Machine-learning estimates, not calculations

Calculations on Ti2InN (0001) [P6_3/mmc] on top of BaMg2Sb2 (0001) [P-3m1] with ML-predicted r2SCAN+rVV10 (remark: this method failed a lab check: work of separation) yield a work of separation (WoS) of 2.17 J/m^2.

With ML-predicted r2SCAN+rVV10, we obtain for I4/mmm Ba2SnO4(001) on P63/mmc K3As(0001) a work of separation (WoS) of 0.44 J/m^2.

With ML-predicted r2SCAN+rVV10, we obtain for Pm-3m TiRu(100) on P-43m Cu3TaTe4(100) (remark: this method failed a lab check: work of separation) a work of separation (WoS) of 2.02 J/m^2.

With ML-predicted r2SCAN+rVV10, we obtain for LuIr2 (111) [Fd-3m] on top of MoS2 (0001) [P6_3/mmc] (remark: this method failed a lab check: work of separation) a work of separation (WoS) of 1.78 J/m^2.

With ML-predicted r2SCAN+rVV10, we obtain for TiGa3 (112) [I4/mmm] on top of Ba3SiO5 (001) [I4/mcm] (remark: this method failed a lab check: work of separation) a work of separation (WoS) of 1.39 J/m^2.

With ML-predicted r2SCAN+rVV10, we obtain for Ti2AlN (10-10) [P6_3/mmc] on top of CaTe (100) [Fm-3m] (remark: this method failed a lab check: work of separation) a work of separation (WoS) of 0.6 J/m^2.

With ML-predicted r2SCAN+rVV10, we obtain for Sr3BiN (110) [Pm-3m] on top of MnS (100) [Fm-3m] a work of separation (WoS) of 0.75 J/m^2.

Calculations on Sn (101) [I4_1/amd] on top of ScPd3 (110) [Pm-3m] with ML-predicted r2SCAN+rVV10 yield a work of separation (WoS) of 3.02 J/m^2.